README: all listed values are machine-learned estimates of what the stated method would give and should not be cited as calculations or measurements. Some random noise has been added.

The predicted impurity-modified work of separation for a film of NiAl(110) on LaAlO₃(10-10) with Al at 0.83 monolayer coverage at the interface (remark: not checked against measurements), using ML-r2SCAN, is 0.92 J/m^2.
The ML-r2SCAN+rVV10 value of the impurity-modified work of separation for the CuZn(110)/Zr-ended Zr₂SnC(0001) junction incorporating N impurities at 8.2e14 cm⁻² (remark: this method has passed no lab check, and failed one on pairs that react) is 2.0 J/m^2.
Based on ML-r2SCAN+rVV10, the relaxed separation work for the interface between Cu(001) and MoB(112) containing 7.8e14 atoms/cm² of F (remark: this method has passed no lab check, and failed one on pairs that react) is estimated at 1.5 J/m^2.
Next is the Co(0001)/WSi₂(001) stack with 13.0 atoms/nm² of Mg between the layers (remark: this method has passed no lab check, and failed one on pairs that react), where ML-r2SCAN+rVV10 puts the work of separation (relaxed separated slabs minus the joined interface, per unit area, with the impurity on its preferred side) at about 2.3 J/m^2.
With the ML-r2SCAN functional, the relaxed separation work for the Fe(110)/NaCl(110) stack with O at an areal density of 10.6 nm^-2 between the layers (remark: not checked against measurements) works out to about 0.2 J/m^2.
The value we adopt for the ML-r2SCAN relaxed adhesion energy (work per area to split the interface, minimized over which surface keeps the impurity) of the W(110)/Pd₂Si(11-21) interface with 4.7e14 H atoms per square centimetre (remark: not checked against measurements) is 2.7 J/m^2.
Going by ML-r2SCAN, the relaxed work of separation (impurity left on the energetically preferred surface) for an overlayer of Cd(0001) on B-ended HfB₂(0001) with O at a coverage of 0.92 ML at the buried interface (remark: not checked against measurements) should be 0.33 J/m^2.
